| Crystal | Symmetry | Theory | Compression modulus [GPa] |
|---|---|---|---|
| ZrGaCuTe₃ | Cmcm | ML-r2SCAN+rVV10 | 37.2 |
| Si₂SbTe | P6₃/mmc | ML-r2SCAN+rVV10 | 37.1 |
| PaKRbCl₆ | P-31c | ML-r2SCAN+rVV10 | 16.1 |
| Mg₂VO₇P | Cm | ML-DFT (r2SCAN) | 112 |